Estimates, from a fitted model

Each compound, then its ML-estimated C44 [GPa]
Ce$_{0.1}$Dy$_{0.9}$InAu: 54
AlN$_{0.98}$O$_{0.02}$: 120
Ta3Si2: 130
Cr$_{2}$Zn$_{3}$Si$_{3}$O$_{12}$: 80
cubic TaNbW (Im$\bar{3}$m, #229): 69
Pb$_{0.8}$Bi$_{0.2}$: 12
In$_{2}$PrAs$_{2}$P: 29
Ni$_{4}$MnHo: 66
Y6.8Co6.2: 29
NiB12: 210
Sr$_{3}$EuCl$_{4}$F$_{4}$: 27
Mg$_{2.2}$Nd$_{2.8}$Co: 22
AgH (silver monohydride): 23
K3Cr2AgO8: 12
cubic Mn$_{0.31}$V$_{0.69}$ (Im$\bar{3}$m, #229): 73
Al$_{0.17}$Sc$_{0.83}$N: 160
Nd4Dy2Sn2O13: 76
Gd4Si3 (I-43d): 40
hexagonal B$_{0.935}$Nb$_{0.165}$Rh (P6$_{3}$/mmc, #194): 130
Mn$_{2.55}$Mo$_{0.45}$Ge: 79
Re$_{0.19}$Mo$_{0.81}$: 120
Sc$_{2}$ZnO$_{4}$: 90
CsRbCl2: 5.6
Ag0.91Au0.09: 48
Co$_{54}$Cd$_{23}$Ti$_{23}$: 90
Au0.91Ru0.09: 42
Co$_{2}$MgB$_{2}$C: 76
Yb2.67Pt1.33: 24
Sr(HO)2: 12
Co4Fe3Pt: 120
Ti$_{5}$N$_{4}$: 140
Y0.25Zr0.75: 35